Rough figures, taken from calculations and perturbed at random

GaN in P63mc, Ti migration by the vacancy mechanism, wurtzite, on Ga's site, paired with a vacancy of Ga, charge -2 by approximate HSE06 -> migration barrier (within the (0 0 1) plane) 2.3 eV
SiC, Sn interstitial carrying total charge +4, 3C by approximate HSE06 -> migration enthalpy (in all three dimensions) 5.29 eV
α-Al2O3 in R-3c, H_i interstitial next to an O interstitial by approximate HSE06 (remark: the host may rearrange around H_i–O_i(-3)) -> transition level above valence band (-1/-3) 6.52 eV
quartz (SiO2) in P3221, Mg on Si's site next to N on O's site by approximate HSE06 (remark: Mg_Si–N_O can rearrange into a lower defect) -> binding energy (positive if they attract) (Mg_Si(-1) + N_O(0) → Mg_Si–N_O(-1)) 1.26 eV